At the ML-r²SCAN level, a-Si₀.₅₆Sr₀.₁₇Al₀.₁₆B₀.₁₁O₀.₉₂N₀.₅₂ (remark: a learned potential made the glass) shows a low-frequency dielectric constant of 7.7.
According to ML-r²SCAN, a-SiO₂-Nb₂O₅ (molar ratio 72.6:27.4) (remark: a learned potential made the glass) has a low-frequency dielectric constant of 8.3.
According to ML-r²SCAN, a-Se₅₇Ge₃₄La₉ (remark: a learned potential made the glass) has a low-frequency dielectric constant of 16.0.
According to ML-r²SCAN, a-Ge₄₀Te₃₉S₂₁ (remark: a learned potential made the glass) has a low-frequency dielectric constant of 20.1.
According to ML-r²SCAN, amorphous Ga35Se38S27 (remark: a learned potential made the glass) has a low-frequency dielectric constant of 10.4.
At the ML-r²SCAN level, a-B₁₂C₂₅N₁₁Si₅₂ (ρ = 2.613 g/cm³) (remark: a learned potential made the glass) shows a low-frequency dielectric constant of 15.2.
At the ML-r²SCAN level, amorphous Si92Zr8 oxynitride with 35% N (remark: a learned potential made the glass) shows a low-frequency dielectric constant of 6.28.
At the ML-r²SCAN level, a-Al₂O₃-MgO-TiO₂-HfO₂ (molar ratio 29:45.2:14.2:11.6) (remark: a learned potential made the glass) shows a low-frequency dielectric constant of 11.5.
At the ML-r²SCAN level, a-SiO₂-B₂O₃-TiO₂ (molar ratio 67.1:15.6:17.3) (remark: a learned potential made the glass) shows a low-frequency dielectric constant of 4.61.
At the ML-r²SCAN level, a-Ta₄₉Se₂₆Te₁₆S₉ (remark: a learned potential made the glass) shows a low-frequency dielectric constant of 18.4.
At the ML-r²SCAN level, amorphous B47Y27Ti26 oxynitride with 52% N (remark: a learned potential made the glass) shows a low-frequency dielectric constant of 16.4.
According to ML-r²SCAN, a-Te₄₆Ga₃₉As₁₁Sb₄ (remark: a learned potential made the glass) has a low-frequency dielectric constant of 17.7.
According to ML-r²SCAN, amorphous Ni55Ga33Hf12 oxide (remark: a learned potential made the glass) has a low-frequency dielectric constant of 13.2.
According to ML-r²SCAN, a-Se₅₁As₃₂Sb₁₇ (remark: a learned potential made the glass) has a low-frequency dielectric constant of 16.8.
At the ML-r²SCAN level, a-BaO-HfO₂-SnO₂ (molar ratio 41:37:22) (remark: a learned potential made the glass) shows a low-frequency dielectric constant of 14.6.
At the ML-r²SCAN level, amorphous Se53Zr43Ag4 oxide (remark: a learned potential made the glass) shows a low-frequency dielectric constant of 12.7.
According to ML-r²SCAN, amorphous P33Te30S37 (remark: a learned potential made the glass) has a low-frequency dielectric constant of 15.0.
At the ML-r²SCAN level, amorphous K37Sn37Na26 oxide (remark: a learned potential made the glass) shows a low-frequency dielectric constant of 10.3.
According to ML-r²SCAN, amorphous Zn76W16In8 oxide (remark: a learned potential made the glass) has a low-frequency dielectric constant of 14.6.
At the ML-r²SCAN level, a-Si₀.₅Ca₀.₂₇B₀.₁₄Y₀.₀₉O₀.₆₈N₀.₆₃ (remark: a learned potential made the glass) shows a low-frequency dielectric constant of 10.1.
At the ML-r²SCAN level, a-SiO₂-ZrO₂-In₂O₃ (molar ratio 71.2:24.1:4.7) (remark: a learned potential made the glass) shows a low-frequency dielectric constant of 6.91.
According to ML-r²SCAN, a-P₂O₅-Y₂O₃ (molar ratio 68:32) (remark: a learned potential made the glass) has a low-frequency dielectric constant of 7.35.
At the ML-r²SCAN level, a-SrO-ZrO₂-HfO₂ (molar ratio 54:36:10) (remark: a learned potential made the glass) shows a low-frequency dielectric constant of 16.3.
At the ML-r²SCAN level, a-HfO₂-GeO₂ (molar ratio 67:33) (remark: a learned potential made the glass) shows a low-frequency dielectric constant of 14.6.